| crystal | theory | remark | ideal work of separation [J m-2] |
|---|---|---|---|
| Au(111) on Ti-ended CaTiO3(010) (orthorhombic perovskite structure) | ML-r2SCAN+rVV10 | this method failed a lab check | 0.81 |